# Estimates from a network trained on simulations for materials that may not exist

With ML-HSE, we obtain for the (112) facet of CaCu2O4 (I4_1/a, no. 88) (from the bulk band edges) a valence band maximum below the vacuum level of 7.04 eV.
Calculations on lanthanum disilicate (001) [P2_1/c] covered by Zn3Mo2O9(001) [P2_1/m] with ML-r²SCAN+rVV10 with HSE06 band edges yield a valence band step from La2Si2O7 to Zn3Mo2O9 of 0.36 eV.